Estimated by a model fitted to DFT

When P63/mmc MoSe2(0001)/P63/mmc Li3As(10-10) is calculated with ML-predicted r2SCAN+rVV10, the ideal work of separation (W_sep) is 0.36 J/m^2.
When Pm-3m TlCl(110) on Immm Sr2PdO3(001) is calculated with ML-predicted r2SCAN+rVV10, the ideal work of separation (W_sep) is 0.52 J/m^2.
When Fm-3m PaN(100)/Fm-3m TiC(100) is calculated with ML-predicted r2SCAN+rVV10, the ideal work of separation (W_sep) is 2.54 J/m^2.
When I-42d CdSnP2(100)/F-43m CdS(100) is calculated with ML-predicted r2SCAN+rVV10, the ideal work of separation (W_sep) is 1.79 J/m^2.
We ran ML-predicted r2SCAN+rVV10 on C2/c ZrMo2O8(20-1) on P63/m Si3N4(0001) and found that its ideal work of separation (W_sep) is 2.77 J/m^2.
We ran ML-predicted r2SCAN+rVV10 on R-3m KHoS2(0001)/R3m InSe(0001) and found that its ideal work of separation (W_sep) is 0.23 J/m^2.
We ran ML-predicted r2SCAN+rVV10 on Pmn21 Cu2HgSiSe4(110)/I4/mcm BaTe2(112) and found that its ideal work of separation (W_sep) is 0.59 J/m^2.
We ran ML-predicted r2SCAN+rVV10 on Fm-3m LaP(100)/Pnma CuSbS2(001) and found that its ideal work of separation (W_sep) is 0.86 J/m^2.